# Values estimated by a neural network for real and hypothetical materials

ML-r2SCAN+U run on CoTiSeO6 [P-31c, No. 163] finished: c-axis hole effective mass = 6.3 m₀
ML-r²SCAN run on Mg2Ir3Ga [Imm2, No. 44] finished: interband imaginary permittivity ε″ at 0.75 eV = 33.8